# Predictions of a model fitted to DFT

ML-r²SCAN+rVV10 run on AgCuHgGeSe4 (Pc, no. 7) finished: average speed of sound = 1.87 km/s